P63/mmc Pr(0001) on Cmce BaSiN2(010); ML-r²SCAN+rVV10 with HSE06 band edges (remark: this method failed a lab check; 4f levels left out); n-SBH: 1.81 eV